Formula & Space group & Case & Functional & Remark & Result \\
\hline
InPO$_3$ & P$\bar{1}$, no. 2 & - & ML-r2SCAN+D4 & - & static permittivity 15 \\
Rb$_3$AcV$_2$O$_8$ & P$\bar{3}$m1, no. 164 & - & ML-r2SCANh & without LO-TO splitting & top optical phonon 953 cm⁻¹ \\
MgS0.625Se0.375/ZnSe0.75Te0.25 on Zn0.4375Mg0.5625Se(001) & - & - & ML-HSE06+SOC & this method failed a lab check & hole barrier from the first layer into the second -1.5 eV \\
crystalline Ni3Rh on amorphous ZrO2 & - & - & ML-r²SCAN & a learned potential made the glass; this method failed a lab check & effective work function 4.6 eV \\
La$_4$NiS$_7$ & C2/m, no. 12 & - & ML-r²SCAN & - & hole mass 1.8 m_e \\
BeTe & P3m1, no. 156 & Be$_{Te}$ & ML-r2SCAN with HSE06 band edges & further charges may be stable & transition level above valence band (0/-1) 1.4 eV \\
Ba$_5$SiBi$_2$ & Pnma, no. 62 & - & ML-r2SCAN+rVV10 & - & hole mass 1.7 m_e \\
Cu$_5$Fe(023) surface & C2/m, no. 12 & - & ML-r²SCAN & - & adsorption energy of N by r2SCAN 0.2 eV \\
amorphous Cu84B11Si5 oxide & - & - & ML-r2SCAN with HSE06's shift & a learned potential made the glass; this method failed a lab check & estimated Tauc gap 3.4 eV \\
amorphous Zr0.9Hf0.1O1.22N0.52 on monolayer MoTe2 & - & - & ML-r2SCAN with hybrid band edges & a learned potential made the glass; this method failed a lab check & electron barrier 1.1 eV \\
ScFe$_3$NiPd$_{18}$Pt$_{12}$ & P4/mmm, no. 123 & - & ML-r²SCAN & - & bulk modulus 209 GPa \\
La$_3$Au–HfO$_2$ interface, with 7 O/nm² at the interface & - & - & ML-r²SCAN & a learned potential made the glass; this method failed a lab check & effective work function 3.4 eV \\
LuGa3O6 & Pbca & - & ML-r²SCAN & - & shear modulus 80 GPa \\
BaAl$_3$(10$\bar{1}$0) surface & P6$_3$/mmc, no. 194 & - & ML-r²SCAN & - & adsorption energy of S by r2SCAN -2.3 eV \\
NaScSiO4 & Pnma & neutral O vacancy, O-rich & ML-r²SCAN & - & defect formation energy 6.1 eV \\
BeSi$_2$Ga$_{12}$ & Pnma, no. 62 & - & ML-r²SCAN & - & energy of formation 0.1 eV per atom \\